A fitted model's guesses for materials that may not exist (not simulated directly).

## P2/c Lu2WO6(001) on F-43m GaAs(110)
ML-r2SCAN+rVV10 with HSE06 band edges results
valence band offset ΔEv (positive if lower in GaAs): -3.61 eV

## Ga₇BN₈ (space group Imm2), neutral nitrogen vacancy defect, in the nitrogen-rich limit
ML-r²SCAN results
E_form: 2.83 eV